Output of a DFT surrogate for possibly hypothetical materials (not calculations)

With ML-r²SCAN with HSE06 band edges, we obtain for the Br_O defect in TiGe2O6 (space group C2/c) (optimal growth conditions for forming the defect) (remark: further charges may be stable) a formation energy with Fermi level in mid gap of 0.49 eV. Calculations on ReRhAlGe2 (space group I4mm) with ML-r²SCAN, quasi-harmonic to first order yield a mean linear thermal expansion at 300 K by r2SCAN of 8.7 10⁻⁶/K.